Neural-network predictions for materials that may not exist:

orthorhombic Li4TiO4 (space group Cmcm) | ML-r²SCAN | predicted E_gap with SO coupling 5.17 eV
hexagonal Zr20Cu3PC6Se2 (space group P-62m) | ML-r²SCAN | predicted E_gap with SO coupling 0.00 eV
triclinic Ca10Mg5WCr4O30 (space group P-1) | ML-r²SCAN | predicted E_gap with SO coupling 0.55 eV
tetragonal LaZn2GeSi (space group P4/nmm) | ML-r²SCAN | predicted E_gap with SO coupling 0.00 eV
Sr3Pd4Bi4 (space group Immm) | ML-r²SCAN+rVV10 | predicted E_gap with SO coupling 0.00 eV
trigonal Rb3Nb3O6(AsO3)2 (space group P31m) | ML-HSE06 | predicted E_gap with SO coupling 3.56 eV
CaBi2As3 (space group I4/mmm) | ML-r²SCAN+rVV10 | predicted E_gap with SO coupling 0.00 eV
Am3Pa2Se6S4Cl7 (space group Ima2) | ML-r²SCAN+rVV10 | predicted E_gap with SO coupling 0.09 eV